A fitted model's guesses for materials that may not exist (not simulated directly).

We ran ML-r2SCAN+rVV10 on amorphous Si23Ge10S53Te14 (remark: a learned potential made the glass) and found that its mean bond length is 2.252 Å. When melt-quenched amorphous Al2O3-ZrO2-P2O5 (molar ratio 47.6:38.7:13.7) is calculated with ML-r2SCAN+rVV10 (remark: a learned potential made the glass), the mean bond length is 1.869 Å.